Task: estimate the ML-DFT-HSE06 result for AgSn4Se6 (Cm).
Answer: predicted Eg 0.0 eV

Task: estimate the ML-HSE06+D3 result for Ge2S3 (R-3, #148).
Answer: predicted Eg 2.6 eV

Task: estimate the ML-DFT-HSE06 result for GaLu6La2 (I4/mmm, #139).
Answer: predicted Eg 0.0 eV

Task: estimate the ML-DFT-HSE06 result for ordered PI0.6Br2.4 (Ima2, #46).
Answer: predicted Eg 2.6 eV

Task: estimate the ML-DFT-HSE06 result for N16H14Br2O3 (P21, #4).
Answer: predicted Eg 4.6 eV

Task: estimate the ML-DFT-HSE06 result for Se3H5Br9O3 (P21, #4).
Answer: predicted Eg 3.0 eV

Q: What does ML-DFT-HSE06 give for Ti2La3Si4N11 (P4bm, #100)?
A: The predicted Eg is 3.3 eV.

Task: estimate the ML-DFT-HSE06 result for Mo9MnNa7P4N12 (Pmmm, #47).
Answer: predicted Eg 0.0 eV

Task: estimate the ML-DFT-HSE06 result for CaLaAuTe3 (P-3m1).
Answer: predicted Eg 1.3 eV

Q: What does ML-DFT-HSE06 give for ordered RbI0.2Br0.8 (P63/mmc, #194)?
A: The predicted Eg is 4.7 eV.

Q: What does ML-DFT-HSE06 give for PbMgO3 (Iba2, #45)?
A: The predicted Eg is 1.9 eV.

Task: estimate the ML-DFT-HSE06 result for Ag2TiAt6 (R-3).
Answer: predicted Eg 1.4 eV

Q: What does ML-DFT-HSE06 give for GaPO3 (Pnma)?
A: The predicted Eg is 3.9 eV.

Q: What does ML-DFT-HSE06 give for NpCuTlTe3 (P21, #4)?
A: The predicted Eg is 0.8 eV.

Q: What does ML-DFT-HSE06 give for InTlNa2Se4 (I-4, #82)?
A: The predicted Eg is 1.9 eV.

Task: estimate the ML-DFT-HSE06 result for AgHfO5As (C2/c, #15).
Answer: predicted Eg 3.7 eV

Q: What does ML-DFT-HSE06 give for VFeF4 (Cm, #8)?
A: The predicted Eg is 2.9 eV.

Task: estimate the ML-DFT-HSE06 result for ZrCe3Sr4Te9Se3 (C2/m, #12).
Answer: predicted Eg 1.0 eV

Task: estimate the ML-DFT-HSE06 result for Na4CdZnGe4O12 (C2).
Answer: predicted Eg 4.3 eV

Task: estimate the ML-DFT-HSE06 result for NiAgCa2O6 (P21/c, #14).
Answer: predicted Eg 0.9 eV

Q: What does ML-DD-r²SCANH with spin-orbit coupling give for ordered Rb0.5Na0.5InCl4 (I4mm, #107)?
A: The predicted Eg is 7.2 eV.

Q: What does ML-DFT-HSE06 give for GaMoO4F (Pmm2)?
A: The predicted Eg is 4.4 eV.

Task: estimate the ML-DFT-HSE06 result for Sr3TaAl2CrB2O13 (P-1).
Answer: predicted Eg 4.7 eV

Q: What does ML-DFT-HSE06 give for In2Ni6O9 (R-3, #148)?
A: The predicted Eg is 3.4 eV.